{"compound": "Cd0.125Mg0.875Te/CdTe on MgTe(001)", "method": "ML-HSE06 + SOC", "remark": "this method failed a lab check", "valence band discontinuity ΔE_v (positive if higher in Cd0.125Mg0.875Te) [eV]": -0.63}
{"compound": "Sb", "space_group": "#166", "system": "dilute Sn impurity", "method": "ML-r²SCAN+rVV10", "enthalpy of dissolution of the solute from its elemental form [eV]": 0.05}